Estimated by a model fitted to DFT

Q: What does surrogate r2SCAN+rVV10 give for orthorhombic Zr$_3$AlN(001)/trigonal IrGe$_4$(10-11)?
A: The work of separation is 2.96 J/m².